Surrogate-model predictions

We ran ML-r²SCAN+rVV10 on Fd-3m ZrW2(100) deposited on Fm-3m ZrC(100) and found that its work of separation is 3.25 J/m². We ran ML-r²SCAN+rVV10 on CaTiO3(001) (orthorhombic perovskite type) covered by Ni(001) (remark: this method failed a lab check: a work of adhesion's change between two substrates) and found that its work of separation is 1.6 J/m². We ran ML-r²SCAN+rVV10 on Pnma SrCO3(001) deposited on R-3m Ba3As2O8(0001) and found that its work of separation is 1 J/m². We ran ML-r²SCAN+rVV10 on Pm-3m ScAl3(100) deposited on P4/mmm FePd(001) and found that its work of separation is 4.35 J/m². We ran ML-r²SCAN+rVV10 on Im-3m Li(110) deposited on F-43m TiCoSb(110) (remark: this method failed a lab check: work of separation) and found that its work of separation is 1.88 J/m². When Cmc21 BaZnF4(010) on I4/mmm Ba2PbO4(001) is calculated with ML-r²SCAN+rVV10, the work of separation is 0.78 J/m². We ran ML-r²SCAN+rVV10 on Pm-3n Cr3Si(110) deposited on Pm-3m Cu3Au(100) and found that its work of separation is 4.19 J/m². We ran ML-r²SCAN+rVV10 on F-43m HoAuSn(110) deposited on R-3 Y6WO12(01-12) and found that its work of separation is 1.81 J/m². When P6_3/mmc Ru(10-11) deposited on Pm-3m MgAg(110) is calculated with ML-r²SCAN+rVV10, the work of separation is 3.22 J/m². When P4/mmm FeNi(100) on Pnma HfSi(210) is calculated with ML-r²SCAN+rVV10, the work of separation is 3.36 J/m². We ran ML-r²SCAN+rVV10 on P-62m TaN(10-10) deposited on Fm-3m PtIn2(111) and found that its work of separation is 2.36 J/m². We ran ML-r²SCAN+rVV10 on Fm-3m Co2MnAl(111) on P63/mmc NiSb(10-10) and found that its work of separation is 2.87 J/m². We ran ML-r²SCAN+rVV10 on P4_2/mnm FeF2(001) deposited on I4/mmm Ba4Sb2O(001) and found that its work of separation is 1.4 J/m². When I4/mcm V5Si3(110) deposited on Pm-3m ErMg(110) is calculated with ML-r²SCAN+rVV10, the work of separation is 3.05 J/m². When P-3m1 SrMg2As2(0001) deposited on F-43m GaSb(111)A is calculated with ML-r²SCAN+rVV10, the work of separation is 0.92 J/m². We ran ML-r²SCAN+rVV10 on Pm-3m PrCd(110) deposited on Cmce CoGe2(201) and found that its work of separation is 2.48 J/m². When Pnma BaBr2(100) on F-43m CdTe(110) is calculated with ML-r²SCAN+rVV10, the work of separation is 0.37 J/m². We ran ML-r²SCAN+rVV10 on Fmmm Cs2P3(100) on Pnma Sr2Si(100) and found that its work of separation is 0.39 J/m². We ran ML-r²SCAN+rVV10 on I41md NbP(001) on Cmcm ZrSi(010) and found that its work of separation is 3.89 J/m². We ran ML-r²SCAN+rVV10 on Pm-3m LaZn(100) on P63/mmc WB2(0001) and found that its work of separation is 3.62 J/m². When P6/mmm CoSn(0001) deposited on P4_2/mnm IrO2(100) is calculated with ML-r²SCAN+rVV10, the work of separation is 3.18 J/m². We ran ML-r²SCAN+rVV10 on I4/mmm TiGa3(001) on R-3c AlF3(11-20) (remark: this method failed a lab check: work of separation) and found that its work of separation is 0.65 J/m². We ran ML-r²SCAN+rVV10 on Fm-3m Co2MnGa(100) deposited on P-3m1 ZrTe2(0001) and found that its work of separation is 1.47 J/m². When P6_3/mmc Ti3SiC2(0001) deposited on Fm-3m MgSe(100) is calculated with ML-r²SCAN+rVV10 (remark: this method failed a lab check: work of separation), the work of separation is 2.13 J/m².